# ML estimates for known or invented materials

amorphous Ti–Zr–Si–Hf–O (16.3 at.% Ti, 8 at.% Zr, 6.7 at.% Si, 2.3 at.% Hf and 66.7 at.% O) by ML-r2SCAN+rVV10 (remark: a learned potential made the glass) -> mass density 4.37 g/cm3
amorphous Ti67Ga22Se11 by ML-r2SCAN+rVV10 (remark: a learned potential made the glass) -> mass density 5.23 g/cm3
amorphous Al–Nb–Zn–O (29 at.% Al, 6.8 at.% Nb, 1.9 at.% Zn and 62.3 at.% O) by ML-r2SCAN+rVV10 (remark: a learned potential made the glass) -> mass density 3.72 g/cm3
amorphous Si81Sr19 oxynitride with 20% N by ML-r2SCAN+rVV10 (remark: a learned potential made the glass) -> mass density 2.91 g/cm3
amorphous In–Te–O (22.2 at.% In, 14.8 at.% Te and 63 at.% O) by ML-r2SCAN+rVV10 (remark: a learned potential made the glass) -> mass density 6.24 g/cm3
amorphous Hf88B12 oxide by ML-r2SCAN+rVV10 (remark: a learned potential made the glass) -> mass density 8.86 g/cm3
amorphous Ca–Ga–Si–O (17.8 at.% Ca, 12.4 at.% Ga, 11.2 at.% Si and 58.7 at.% O) by ML-r2SCAN+rVV10 (remark: a learned potential made the glass) -> mass density 3.45 g/cm3
amorphous Al–O–N (42.6 at.% Al, 44.2 at.% O and 13.2 at.% N) by ML-r2SCAN+rVV10 (remark: a learned potential made the glass) -> mass density 3.12 g/cm3
amorphous N oxynitride with 53% N by ML-r2SCAN+rVV10 (remark: a learned potential made the glass) -> mass density 3.13 g/cm3
ZrCu glass (atomic ratio Zr:Cu = 69:31) by ML-DFT (r2SCAN) (remark: a learned potential made the glass) -> mass density 7.00 g/cm3
amorphous Co76B17Mo7 by ML-DFT (r2SCAN) (remark: a learned potential made the glass) -> mass density 8.62 g/cm3
amorphous NbTeS (atomic ratio Nb:Te:S = 58:12:30) by ML-r2SCAN+rVV10 (remark: a learned potential made the glass) -> mass density 6.75 g/cm3
amorphous Si–Zr–O (18 at.% Si, 15.3 at.% Zr and 66.7 at.% O) by ML-r2SCAN+rVV10 (remark: a learned potential made the glass) -> mass density 3.62 g/cm3
amorphous Sr–Si–O (33.9 at.% Sr, 10.7 at.% Si and 55.4 at.% O) by ML-r2SCAN+rVV10 (remark: a learned potential made the glass) -> mass density 4.19 g/cm3
amorphous MoSiN (atomic ratio Mo:Si:N = 4:63:33) by ML-DFT (r2SCAN) (remark: a learned potential made the glass) -> mass density 3.65 g/cm3
amorphous Sc62Ba38 oxynitride with 20% N by ML-r2SCAN+rVV10 (remark: a learned potential made the glass) -> mass density 4.58 g/cm3
amorphous Mg–P–O–N (21.9 at.% Mg, 20.2 at.% P, 29 at.% O and 29 at.% N) by ML-r2SCAN+rVV10 (remark: a learned potential made the glass) -> mass density 2.98 g/cm3
amorphous Hf–Zr–Al–Ba–O–N (16.4 at.% Hf, 12.7 at.% Zr, 7.8 at.% Al, 4.1 at.% Ba, 29.5 at.% O and 29.5 at.% N) by ML-r2SCAN+rVV10 (remark: a learned potential made the glass) -> mass density 6.91 g/cm3
amorphous Co63Si33B4 oxide by ML-r2SCAN+rVV10 (remark: a learned potential made the glass) -> mass density 3.88 g/cm3
amorphous Sb32Zn29W27Sn12 oxide by ML-r2SCAN+rVV10 (remark: a learned potential made the glass) -> mass density 6.15 g/cm3
amorphous Al–Hf–Ga–O (15.4 at.% Al, 12 at.% Hf, 10.2 at.% Ga and 62.4 at.% O) by ML-r2SCAN+rVV10 (remark: a learned potential made the glass) -> mass density 6.07 g/cm3
amorphous In–Sn–Si–O (13.5 at.% In, 12.5 at.% Sn, 9.6 at.% Si and 64.4 at.% O) by ML-r2SCAN+rVV10 (remark: a learned potential made the glass) -> mass density 5.55 g/cm3
amorphous Si67Ca14Zr10Al9 oxide by ML-r2SCAN+rVV10 (remark: a learned potential made the glass) -> mass density 2.72 g/cm3
amorphous Ta–Si–Na–B–O–N (15 at.% Ta, 11.5 at.% Si, 6.6 at.% Na, 1.7 at.% B, 61.8 at.% O and 3.3 at.% N) by ML-r2SCAN+rVV10 (remark: a learned potential made the glass) -> mass density 5.09 g/cm3